{"formula": "L10 MnPt (110) grown on trigonal CaI2 (0001)", "xc": "ML-r²SCAN+rVV10", "dipole potential step across the interface [eV]": 0.89}
{"formula": "tetragonal Mo2B (001) grown on cubic ZnSe (110)", "xc": "ML-r²SCAN+rVV10", "dipole potential step across the interface [eV]": 0.79}
{"formula": "perovskite YScO3 (100) grown on orthorhombic MgB7 (001)", "xc": "ML-r²SCAN+rVV10", "dipole potential step across the interface [eV]": -1.30}
{"formula": "tetragonal ZrH2 (101) grown on SiO2 (110) (I-42d)", "xc": "ML-r²SCAN+rVV10", "dipole potential step across the interface [eV]": -2.80}
{"formula": "P-6m2 WC(11-20) on R-3 CaPtF6(01-12)", "xc": "ML-r²SCAN+rVV10", "dipole potential step across the interface [eV]": -1.04}
{"formula": "zinc-blende BeTe (100) grown on hexagonal InGaO3 (10-12)", "xc": "ML-r²SCAN+rVV10", "dipole potential step across the interface [eV]": 0.00}
{"formula": "orthorhombic ScAlN2 (100) [wurtzite (11-20)] grown on ferroelectric orthorhombic ZrO2 (100)", "xc": "ML-r²SCAN+rVV10", "dipole potential step across the interface [eV]": -1.28}
{"formula": "cubic Sc2O3 (110) grown on cubic K2PtCl6 (111)", "xc": "ML-r²SCAN+rVV10", "dipole potential step across the interface [eV]": 0.12}
{"formula": "I-42d ZnSiAs2(101) on Cmcm Sr3Sn2O7(100)", "xc": "ML-r²SCAN+rVV10", "dipole potential step across the interface [eV]": 2.31}
{"formula": "I4/mmm Ba2SnO4(001) on Cmce Ba2PdF6(100)", "xc": "ML-r²SCAN+rVV10", "dipole potential step across the interface [eV]": -1.24}
{"formula": "I-42d AgGaTe2(101) on Cmce BaSiN2(010)", "xc": "ML-r²SCAN+rVV10", "dipole potential step across the interface [eV]": 2.52}
{"formula": "rhombohedral SbI3 (0001) grown on orthorhombic YCuS2 (100), coincidence cell 2", "xc": "ML-r²SCAN+rVV10", "dipole potential step across the interface [eV]": -0.40}
{"formula": "cubic SrS (100) grown on orthorhombic Te2SO7 (010)", "xc": "ML-r²SCAN+rVV10", "dipole potential step across the interface [eV]": -0.19}
{"formula": "face-centered cubic Ag (100) grown on cubic RbBr (110)", "xc": "ML-r²SCAN+rVV10", "dipole potential step across the interface [eV]": 1.26}
{"formula": "CsCl-type LiTl (111) grown on monoclinic ZnSiO3 (110)", "xc": "ML-r²SCAN+rVV10", "dipole potential step across the interface [eV]": -1.67}
{"formula": "tetragonal Ba2ZnN2 (001) grown on cubic RbBr (110)", "xc": "ML-r²SCAN+rVV10", "dipole potential step across the interface [eV]": -0.53}
{"formula": "orthorhombic Pd2B (101) grown on orthorhombic CuSbS2 (001)", "xc": "ML-r²SCAN+rVV10", "dipole potential step across the interface [eV]": 0.47}
{"formula": "rhombohedral Ag3AsSe3 (11-20) grown on chalcopyrite AgAlTe2 (101)", "xc": "ML-r²SCAN+rVV10", "dipole potential step across the interface [eV]": -0.09}
{"formula": "cubic La (111) grown on cubic SrTiO3 (110)", "xc": "ML-r²SCAN+rVV10", "dipole potential step across the interface [eV]": -0.61}
{"formula": "cubic InSb (110) grown on tetragonal CdZnTe2 (100) [zincblende (110)]", "xc": "ML-r²SCAN+rVV10", "dipole potential step across the interface [eV]": -0.18}
{"formula": "Fm-3m CsF(110) on Pnma NdScO3(101)", "xc": "ML-r²SCAN+rVV10", "dipole potential step across the interface [eV]": -1.53}
{"formula": "rhombohedral La4Ti3O12 (0001) grown on anti-Ruddlesden-Popper Ca4P2O (101)", "xc": "ML-r²SCAN+rVV10", "dipole potential step across the interface [eV]": -0.52}
{"formula": "cubic NaF (100) grown on PI3 (10-11) (R-3)", "xc": "ML-r²SCAN+rVV10", "dipole potential step across the interface [eV]": -0.23}
{"formula": "L12 CuAu3 (110) grown on trigonal CaZn2As2 (0001)", "xc": "ML-r²SCAN+rVV10", "dipole potential step across the interface [eV]": 0.63}
{"formula": "monoclinic Y2MoO6 (100) grown on orthorhombic Cs2S3 (110)", "xc": "ML-r²SCAN+rVV10", "dipole potential step across the interface [eV]": 1.16}
{"formula": "cubic C (111) grown on chalcopyrite AgGaTe2 (110)", "xc": "ML-r²SCAN+rVV10", "dipole potential step across the interface [eV]": 1.23}
{"formula": "tetragonal TaTe4 (100) grown on tetragonal MnF2 (100)", "xc": "ML-r²SCAN+rVV10", "dipole potential step across the interface [eV]": -0.52}
{"formula": "Fm-3m YH2(111) on P63/mmc InSe(0001)", "xc": "ML-r²SCAN+rVV10", "dipole potential step across the interface [eV]": -1.90}
{"formula": "orthorhombic Mg2SiO4 (100) grown on tetragonal Cu2CdSiTe4 (110)", "xc": "ML-r²SCAN+rVV10", "dipole potential step across the interface [eV]": -1.20}
{"formula": "P63/mmc CuScO2(11-20) on Pnma BaCl2(001)", "xc": "ML-r²SCAN+rVV10", "dipole potential step across the interface [eV]": -0.09}
{"formula": "monoclinic ScNbO4 (110) grown on SiC (100) (F-43m)", "xc": "ML-r²SCAN+rVV10", "dipole potential step across the interface [eV]": -1.94}
{"formula": "rhombohedral CdCl2 (0001) grown on cubic PbS (100), coincidence cell 3", "xc": "ML-r²SCAN+rVV10", "dipole potential step across the interface [eV]": -0.09}